crystal	method	ΔG_seg at grain boundaries [eV]
V in Mo at 550 K	ML-DFT (r2SCAN)	-0.02
Pb-doped Ir at 500 K	ML-DFT (r2SCAN)	-1.32
Na-doped Rh at 600 K	ML-DFT (r2SCAN)	-0.75
Co in hcp Co at 500 K	ML-DFT (r2SCAN)	-0.10
Ni-doped Ru at 600 K	ML-DFT (r2SCAN)	-0.38
Sn-doped Rh at 800 K	ML-DFT (r2SCAN)	-0.53
La-doped Co at 850 K	ML-DFT (r2SCAN)	-1.96
Ta-doped Au at 400 K	ML-DFT (r2SCAN)	-0.19